Approximate values from a learned model for materials that may not exist

ML-HSE run on BaSb2N6 (space group P-31m), (0001) surface, from the bulk band edges finished: ionization potential = 3.1 eV
ML-HSE run on Ge3Se5F2(102) (space group P21), from the bulk band edges finished: ionization potential = 7.2 eV
ML-r2SCAN+rVV10 run on InGaP2(0001) (space group R3m), from the bulk band edges finished: ionization potential = 5.0 eV
ML-r²SCAN run on ZnV3O8 (space group P21/c), (10-1) surface, from the bulk band edges finished: ionization potential = 6.7 eV
ML-r2SCAN+rVV10 run on Cs3Y2I9(100) (space group C2/c), from the bulk band edges finished: ionization potential = 5.8 eV
ML-r2SCAN+U+rVV10 run on FeBr3 (space group R-3), (01-12) surface, from the bulk band edges finished: ionization potential = 7.4 eV
ML-HSE run on C2F6(2-1-13) (space group R-3), from the bulk band edges finished: ionization potential = 10.6 eV
ML-r2SCAN+rVV10 run on Cd2ZnS2Se(100) (space group Cmc21), from the bulk band edges finished: ionization potential = 6.2 eV
ML-r²SCAN run on NaLu(PO4)F(110) (space group C2/m), from the bulk band edges finished: ionization potential = 7.3 eV
ML-HSE run on KSn (space group I41/acd), (110) surface, from the bulk band edges finished: ionization potential = 2.7 eV
ML-HSE run on Zn6BaSn(BO3)6(10-11) (space group R-3), from the bulk band edges finished: ionization potential = 7.9 eV
ML-HSE run on natroxalate (Na2C2O4), (011) surface plane, from the bulk band edges finished: ionization potential = 7.0 eV
ML-HSE run on GeHfS3(001) (space group P21/c), from the bulk band edges finished: ionization potential = 6.1 eV
ML-HSE run on ZnFeAlO4 (space group Imma), (110) surface, from the bulk band edges finished: ionization potential = 6.7 eV
ML-r²SCAN run on Sc4Zn9Cd3As9P3(110) (space group I-4), from the bulk band edges finished: ionization potential = 4.8 eV
ML-HSE run on BiP2O6F(-111) (space group P-1), from the bulk band edges finished: ionization potential = 9.1 eV
ML-HSE run on Cs2MgSiS4(100) (space group I-4), from the bulk band edges finished: ionization potential = 6.7 eV
ML-r²SCAN run on Zn2InGaO5 (space group R3m), (0001) surface, from the bulk band edges finished: ionization potential = 6.1 eV
ML-HSE run on In2TeSe4(001) (space group I4/m), from the bulk band edges finished: ionization potential = 6.0 eV
ML-HSE run on Ba2CoB6O12 (space group R-3), (11-20) surface, from the bulk band edges finished: ionization potential = 6.1 eV
ML-HSE run on Be7Al2Fe2B4(100) (space group P21), from the bulk band edges finished: ionization potential = 4.7 eV
ML-HSE run on K2SnAs2(130) (space group Ibam), from the bulk band edges finished: ionization potential = 3.2 eV
ML-r²SCAN run on Ag2PdO2(013) (space group Immm), from the bulk band edges finished: ionization potential = 5.4 eV
ML-HSE run on ScCrF5(010) (space group P21/c), from the bulk band edges finished: ionization potential = 6.4 eV